Surrogate-model predictions

According to ML-estimated r2SCAN+rVV10, SiGe (110)/Cu3NbSe4 (110) has an interfacial work of separation of 1.05 J m-2.